Machine-learning estimates, not calculations

| compound | space group | system | method | remark | result |
|---|---|---|---|---|---|
| monoclinic HfO2 | - | Se on O's site next to a vacancy of Hf | ML-HSE06 | shallow levels aren't counted | 0/-2 level below the conduction band minimum 3.06 eV |
| alpha-Al2O3 | R-3c | Li substituting for Al as a nearest neighbour of Nb at a site normally held by Al | ML-estimated HSE06 | shallow levels aren't counted | -1/-2 transition level relative to the CBM (downward) 2.05 eV |